ML estimates for real and hypothetical materials (not calculations).

Compound & Theory & Valence offset (film less substrate) [eV] \\
\hline
ThO$_{2}$(111) on top of GaAs(111)B & ML-r2SCAN+rVV10 with HSE06 band edges & -2.90 \\